## Ga4 La1 Mg4 Y1 [C2]
ML-r²SCAN results
total density of states (TDOS) at EF: 0.345 per eV per atom

## S1 Sb3 Y4 [R-3m]
ML-r²SCAN results
elastic modulus: 108 GPa